Rough figures, taken from calculations and perturbed at random

When Sn on Ga's site next to interstitial H in zinc-blende GaAs in F-43m is calculated with approximate HSE06, the association energy (isolated defects minus complex) for (Sn(Ga)–Hᵢ)⁰ formed from Sn(Ga)⁺ + Hᵢ⁻ is 0.65 eV.
We ran approximate HSE06 on the tin–carbon complex (Sn(Ga)–C(O)) in beta-Ga₂O₃ in C2/m, monoclinic and found that its association energy (isolated defects minus complex) for EF at midgap is -0.71 eV.
When the yttrium–nitrogen complex (Y(Al)–N(O)) in α-Al₂O₃ in R-3c, rhombohedral is calculated with approximate HSE06 (remark: N_O–Y_Al(+4) may not be converged; the host may rearrange around N_O–Y_Al(+4)), the association energy (isolated defects minus complex) for (N(O)–Y(Al))⁴⁺ formed from N(O)³⁺ + Y(Al)⁺ is 0.91 eV.
When the germanium–carbon complex (Ge(In)–C(O)) in cubic In₂O₃ is calculated with approximate HSE06, the association energy (isolated defects minus complex) for neutral pair from neutral constituents is 0.92 eV.
We ran approximate HSE06 on the sulfur–aluminum complex (S(Si)–Al(Si)) in Si and found that its association energy (isolated defects minus complex) for neutral pair from neutral constituents is 2.3 eV.
When Li on Ga's site next to Li on Ga's site in wurtzite GaN in P63mc is calculated with approximate HSE06 (remark: the host may rearrange around Li_Ga–Li_Ga(0)), the association energy (isolated defects minus complex) for neutral pair from neutral constituents is 1.69 eV.
We ran approximate HSE06 on the vacancy–chlorine complex (V(Zn)–Cl(S)) in zincblende ZnS (remark: the host may rearrange around Cl_S–v_Zn(+1)) and found that its association energy (isolated defects minus complex) for (Cl(S)–V(Zn))⁺ formed from Cl(S)⁺ + V(Zn)⁰ is 0.7 eV.
We ran approximate HSE06 on the strontium–chlorine complex (Sr(Zr)–Cl(O)) in m-ZrO₂ and found that its association energy (isolated defects minus complex) for (Cl(O)–Sr(Zr))⁻ formed from Cl(O)⁺ + Sr(Zr)²⁻ is 0.94 eV.
When Al on Si's site next to Cl on C's site in 4H-SiC in P63mc is calculated with approximate HSE06, the association energy (isolated defects minus complex) for (Al(Si)–Cl(C))⁻ formed from Al(Si)⁻ + Cl(C)⁰ is 1 eV.
We ran approximate HSE06 on the aluminum–aluminum complex (Al(Zn)–Al(Ga)) in ZnGaInO₄ in P2/m, monoclinic (modeled as an ordered alloy) and found that its association energy (isolated defects minus complex) for neutral pair from neutral constituents is -0.23 eV.
We ran approximate HSE06 on the tin–germanium complex (Sn(Si)–Ge(Si)) in alpha-quartz SiO₂ in P3₂21, trigonal and found that its association energy (isolated defects minus complex) for (Ge(Si)–Sn(Si))⁰ formed from Ge(Si)⁰ + Sn(Si)⁰ is 0.24 eV.
When Al on Zn's site next to Cl on Se's site in zinc-blende ZnSe in F-43m is calculated with approximate HSE06 (remark: the host may rearrange around Al_Zn–Cl_Se(0)), the association energy (isolated defects minus complex) for neutral pair from neutral constituents is -0.11 eV.